Estimates from a network trained on simulations for possibly hypothetical materials:

When the Si1−xGex (x = 0.78125)/Ge1−xSnx (x = 0.125) heterojunction, coherently strained to (001)-oriented Si0.75Ge0.25 is calculated with ML-HSE06 + SOC (remark: this method failed a lab check), the valence band offset Ev(Si0.21875Ge0.78125) − Ev(Ge0.875Sn0.125) is -0.5 eV. We ran ML-r2SCAN+rVV10 with HSE06 band edges on tetragonal AlInP2(100) [zincblende (110)] grown on orthorhombic CsS(011) and found that its valence band offset Ev(AlInP2) − Ev(CsS) is -0.2 eV. When the YPb3/4H-SiC(000-1) interface is calculated with ML-r2SCAN with HSE06 band edges (remark: this method failed a lab check), the Ec − EF at the interface is 2.2 eV. When tetragonal calcium indium germanide (CaInGe3) (No. 107) is calculated with ML-r2SCAN, the electron-phonon resistivity at 300 K is 26 μΩ cm. When monoclinic CsTl3Mo4H4Br24 (No. 5) is calculated with ML-r2SCAN+U+rVV10 (remark: without LO-TO splitting), the top zone-centre optical mode is 1241 cm^-1. We ran ML-r2SCAN+rVV10 with HSE06 band edges on zircon-type ScPO4(100) with a Ni(111) overlayer and found that its Ec − EF at the interface is 2.2 eV. When tetragonal Al7Mo intermetallic (No. 123) is calculated with ML-r2SCAN, the rigidity modulus is 60 GPa. We ran ML-HSE06 on amorphous SiHfScON (26.6 at.% Si, 7.4 at.% Hf, 3 at.% Sc, 44.1 at.% O and 18.9 at.% N) (remark: a learned potential made the glass) and found that its predicted band gap including tail states is 4.2 eV. We ran ML-evGW0 on triclinic dysprosium copper mercury sulfide (DyCu2Hg3S6) (No. 1) (remark: 4f levels left out) and found that its predicted bandgap energy is 0.7 eV. When the Fe/Ga2AsP(001) interface is calculated with ML-r2SCAN, the interface energy per unit area is 3.4 J/m2. When Se incorporated on the As sublattice (Se_{As}) in monoclinic Ba2TeAs2 (No. 14) (at the chemical potential limit most favorable to the defect) is calculated with ML-r2SCAN+rVV10 with HSE06 band edges (remark: further charges may be stable), the defect formation energy at mid-gap is 1.2 eV. We ran ML-r2SCAN on amorphous SiO2/HfO2 with a mixed-oxide dipole layer (75% La, 25% Sc) (remark: a learned potential made the glass; this method failed a lab check; the HfO2 is largely crystalline) and found that its threshold voltage shift is -0.54 V. We ran ML-HSE06 + SOC on the GaSb/InAs1−xSbx (x = 0.125) heterojunction, coherently strained to (001)-oriented InP (remark: this method failed a lab check) and found that its conduction band offset Ec(InAs0.875Sb0.125) − Ec(GaSb) is -1.0 eV. We ran ML-r2SCAN on InLuN2 (Pmc21) and found that its average linear thermal expansion coefficient at 300 K is 4 ppm/K. When cubic magnesium zinc oxide (Mg31ZnO32) (No. 221) is calculated with ML-HSE06, the high-frequency dielectric constant is 3.0. When monoclinic strontium titanium niobium oxide (SrTiNb2O8) (No. 12) is calculated with ML-HSE06, the high-frequency dielectric constant is 3.6. We ran ML-r2SCAN on monoclinic Sr4Sc6Co2Ni3Pd5 (No. 9) and found that its predicted bandgap energy is 0.0 eV. We ran ML-r2SCAN on the (110) surface of CoV2S6 (C2/m) and found that its r²SCAN ΔE_ads(S) is 0.5 eV. We ran an ML model of a dielectric-dependent hybrid + SOC on PbHf0.75Ge0.25O3/BiYO3 on Ba0.5Pb0.5TiO3(001) (remark: this method failed a lab check) and found that its conduction band offset Ec(BiYO3) − Ec(PbHf0.75Ge0.25O3) is 1.0 eV. When β-AlIn0.25Ga0.75O3/β-Al0.5In0.5GaO3 on β-Al1.25In0.25Ga0.5O3(−201) is calculated with an ML model of a dielectric-dependent hybrid + SOC (remark: this method failed a lab check), the valence band offset Ev(β-AlIn0.25Ga0.75O3) − Ev(β-Al0.5In0.5GaO3) is -0.5 eV. When GaAs/GaAs0.375P0.625 on Al0.9375Ga0.0625P(110) is calculated with ML-HSE06 + SOC (remark: this method failed a lab check), the conduction band offset Ec(GaAs0.375P0.625) − Ec(GaAs) is 0.2 eV. When a neutral C vacancy defect (Vac_{C}) in rhombohedral titanium hafnium carbide (Ti3HfC4) (No. 166) (in the carbon-rich limit) is calculated with ML-r2SCAN, the E_form is 0.7 eV. When a (1 0 4) slab of tetragonal strontium antimonide (Sr11Sb10) (No. 139) is calculated with ML-r2SCAN+rVV10, the γ_surf is 0.7 J/m2. When ReB2 on c-BN(001) is calculated with ML-r2SCAN with HSE06 band edges (remark: this method failed a lab check), the Ec − EF at the interface is 2.9 eV.